Predictions of a model fitted to DFT for real and hypothetical materials (not simulated directly).

Calculations on cubic AuIn3LaSb (space group F-43m, No. 216) with ML-r2SCAN yield a cohesive energy of 3.38 eV/atom. With ML-r2SCAN, we obtain for Ti3Cu2Al (space group Cmmm) a cohesive energy of 4.46 eV/atom. With ML-r2SCAN, we obtain for tetragonal Fe5Pd2Ti (space group I4/mmm, No. 139) a cohesive energy of 4.65 eV/atom. With ML-r2SCAN+rVV10, we obtain for orthorhombic Se3Sr (space group Aea2, No. 41) a cohesive energy of 3.61 eV/atom. With ML-r2SCAN, we obtain for BaIn (space group Cmcm) a cohesive energy of 2.81 eV/atom. With ML-r2SCAN+rVV10, we obtain for triclinic As2Bi4O11 (space group P1, No. 1) a cohesive energy of 4.21 eV/atom. Calculations on cubic Ba4ClO18Os6 (space group I23, No. 197) with ML-r2SCAN yield a cohesive energy of 5.61 eV/atom. With ML-r2SCAN, we obtain for rhombohedral Al7Au3Ce (space group R-3c, No. 167) a cohesive energy of 4.20 eV/atom. Calculations on rhombohedral Al2BaPd4Sn (space group R-3m, No. 166) with ML-r2SCAN yield a cohesive energy of 4.33 eV/atom. Calculations on rhombohedral FS2Sc4 (space group R-3m, No. 166) with ML-r2SCAN yield a cohesive energy of 5.19 eV/atom. With ML-r2SCAN, we obtain for orthorhombic MoN4VZr2 (space group Imma, No. 74) a cohesive energy of 6.50 eV/atom. Calculations on monoclinic CrF48Ge3S8 (space group C2/m, No. 12) with ML-r2SCAN+rVV10 yield a cohesive energy of 3.43 eV/atom. Calculations on tetragonal potassium hexabromotellurate (space group P4/mnc, No. 128) with ML-r2SCAN+rVV10 yield a cohesive energy of 2.62 eV/atom. Calculations on tetragonal Cs7S2Se (space group P4mm, No. 99) with ML-r2SCAN+rVV10 yield a cohesive energy of 2.53 eV/atom. With ML-r2SCAN, we obtain for tetragonal Ga3Mo2Ta7 (space group P4_2/mmc, No. 131) a cohesive energy of 6.45 eV/atom. Calculations on Sr4MgZn4InPd3Pt (space group I4/mmm) with ML-r2SCAN yield a cohesive energy of 3.02 eV/atom. Calculations on tetragonal AuNd3Zr12 (space group P4/mmm, No. 123) with ML-r2SCAN yield a cohesive energy of 5.26 eV/atom. Calculations on monoclinic C12H8TaN10 (space group P2_1/c, No. 14) with ML-r2SCAN+rVV10 yield a cohesive energy of 5.36 eV/atom. With ML-r2SCAN, we obtain for cubic Co3Cu (space group Fm-3m, No. 225) a cohesive energy of 4.41 eV/atom. With ML-r2SCAN, we obtain for In3MoN5 (space group P21) a cohesive energy of 4.19 eV/atom. Calculations on V3SeBr4Cl3 (space group P3m1) with ML-r2SCAN+rVV10 yield a cohesive energy of 3.77 eV/atom. Calculations on Cs2RbLa6Hf6Sc3N18 (space group C2/c) with ML-r2SCAN yield a cohesive energy of 6.18 eV/atom. With ML-r2SCAN, we obtain for monoclinic O32RuSn6Ti9 (space group P2_1/c, No. 14) a cohesive energy of 5.93 eV/atom. With ML-r2SCAN, we obtain for hexagonal La2O4Sr (space group P6_122, No. 178) a cohesive energy of 6.39 eV/atom. Calculations on Ti4GeNiN2 (space group P-6m2) with ML-r2SCAN yield a cohesive energy of 5.82 eV/atom. Calculations on tetragonal Cu2NiTi3 (space group P4/mmm, No. 123) with ML-r2SCAN yield a cohesive energy of 4.58 eV/atom. With ML-r2SCAN+rVV10, we obtain for monoclinic BiCl4Li (space group C2/m, No. 12) a cohesive energy of 3.05 eV/atom. Calculations on triclinic Ag2S3Si (space group P-1, No. 2) with ML-r2SCAN+rVV10 yield a cohesive energy of 3.82 eV/atom. Calculations on monoclinic Ga4La5 (space group C2/m, No. 12) with ML-r2SCAN yield a cohesive energy of 4.04 eV/atom. Calculations on CaTi4N4 (space group C2/m) with ML-r2SCAN yield a cohesive energy of 6.13 eV/atom. Calculations on Ti8Zn7Pd8Au2 (space group P-4m2) with ML-r2SCAN yield a cohesive energy of 3.98 eV/atom. With ML-r2SCAN+rVV10, we obtain for orthorhombic C3Ge3Hf2Sc (space group Fdd2, No. 43) a cohesive energy of 6.45 eV/atom.